Predictions of a model fitted to DFT for known or invented materials (not calculations)

We ran ML-r²SCAN on CoInBi (space group F-43m) and found that its R at λ = 650 nm is 58.3 %. When TiAsS (space group Immm) is calculated with ML-r²SCAN, the R at λ = 650 nm is 48.8 %. We ran ML-r²SCAN on Ag5In3 (space group I4/mcm) and found that its R at λ = 650 nm is 80.3 %. When Mg7Al8Ag2 (space group P6/mmm) is calculated with ML-r²SCAN, the R at λ = 650 nm is 80.2 %. When Sr8Ca3Zn5Pd2 (space group Pmm2) is calculated with ML-r²SCAN, the R at λ = 650 nm is 69.0 %. When MgY2Rh3 (space group P4/mmm) is calculated with ML-r²SCAN, the R at λ = 650 nm is 60.0 %. When Sc6Cu23 (space group Fm-3m) is calculated with ML-r²SCAN, the R at λ = 650 nm is 61.5 %. When Ca5Ir19P12 (space group P-62m) is calculated with ML-r²SCAN, the R at λ = 650 nm is 46.9 %. When Sr2Po3ZnGe4 (space group P-4m2) is calculated with ML-r²SCAN, the R at λ = 650 nm is 48.0 %. We ran ML-r²SCAN on HfIrAuIn (space group F-43m) and found that its R at λ = 650 nm is 45.6 %. When Y2Mg6Pb3 (space group P-62m) is calculated with ML-r²SCAN, the R at λ = 650 nm is 59.4 %. When Si3Cd (space group P6_3/mmc) is calculated with ML-r²SCAN, the R at λ = 650 nm is 44.0 %. We ran ML-r²SCAN on Sr2Ag3GaGe4 (space group P-4m2) and found that its R at λ = 650 nm is 49.2 %. We ran ML-r²SCAN on ScHgSn (space group P6_3mc) and found that its R at λ = 650 nm is 54.3 %. When Zr4AlCBi (space group Cmcm) is calculated with ML-r²SCAN, the R at λ = 650 nm is 48.7 %. When Ba2Au4InPb3 (space group P-4m2) is calculated with ML-r²SCAN, the R at λ = 650 nm is 58.2 %.